{"formula": "monolayer BiOCl on Pd(111)", "xc": "ML-r²SCAN+rVV10 with HSE06 band edges", "remark": "this method failed a lab check", "Schottky barrier Φn [eV]": 0.07}